- hexagonal Ta6MnIn2 (space group P-62m, hexagonal): ML-r²SCAN elastic constant (C12) 139 GPa
- monoclinic VRu2Ir6 (space group C2/m, monoclinic): ML-r²SCAN elastic constant (C12) 229 GPa
- K2RbLi3Rh3F15 (space group I-4): ML-r²SCAN elastic constant (C12) 25 GPa
- tetragonal ZrRh5Zn4 (space group P4/mmm, tetragonal): ML-r²SCAN elastic constant (C12) 157 GPa
- orthorhombic CoIr6B3 (space group Pbam, orthorhombic): ML-r²SCAN elastic constant (C12) 235 GPa
- tetragonal Ta4Ti2In4Rh18Pb (space group P4/m, tetragonal): ML-r²SCAN elastic constant (C12) 158 GPa
- monoclinic Sr4Al2Si5C (space group P2/m, monoclinic): ML-r²SCAN elastic constant (C12) 31 GPa
- trigonal BaSnWO6 (space group P-31c, trigonal): ML-r²SCAN elastic constant (C12) 109 GPa